{"formula": "dmitryivanovite (CaAl2O4)", "xc": "ML-HSE06 hybrid DFT", "electronic permittivity": 2.7}
{"formula": "triclinic Ca6NpFe3N8", "sg": "P1, no. 1", "xc": "ML-r2SCAN meta-GGA", "electronic permittivity by r2SCAN": 9}
{"formula": "hexagonal KMgAs", "sg": "P63/mmc, no. 194", "xc": "ML-r²SCAN and r²SCAN+rVV10", "electronic permittivity": 6.2}
{"formula": "rhombohedral FeZr(SO4)3", "sg": "R3c, no. 161", "xc": "ML-HSE06 hybrid DFT", "electronic permittivity": 2.6}
{"formula": "Ag2PoI4", "sg": "I4/m", "xc": "ML-r²SCAN and r²SCAN+rVV10", "electronic permittivity": 6.3}
{"formula": "BaP2S6", "sg": "R3", "xc": "ML-r²SCAN and r²SCAN+rVV10", "electronic permittivity": 4.9}
{"formula": "monoclinic AgGeSbSe3", "sg": "P21/c, no. 14", "xc": "ML-HSE06 hybrid DFT", "electronic permittivity": 12}
{"formula": "rhombohedral Sr3ZnPtO6", "sg": "R-3c, no. 167", "xc": "ML-HSE06 hybrid DFT", "electronic permittivity": 4.1}
{"formula": "monoclinic KLiGa2Si4O12", "sg": "C2/m, no. 12", "xc": "ML-r²SCAN+U and HSE06", "electronic permittivity": 2.6}
{"formula": "triclinic Li12MgNb14O42", "sg": "P1, no. 1", "xc": "ML-r2SCAN meta-GGA", "electronic permittivity by r2SCAN": 4.8}
{"formula": "trigonal AgAlTi2O6", "sg": "P-3m1, no. 164", "xc": "ML-HSE06 hybrid DFT", "electronic permittivity": 4.5}
{"formula": "MgZnTe2", "sg": "Pmc21", "xc": "ML-r²SCAN and r²SCAN+rVV10", "electronic permittivity": 6.1}